Estimates from a network trained on simulations for real and hypothetical materials (not first-principles results):

According to ML-HSE06 hybrid DFT, Si on Al's site in Ag8GaAl7S16 in I-4 (remark: further charges may be stable) has a (+/0) level relative to the valence band maximum of 2.7 eV.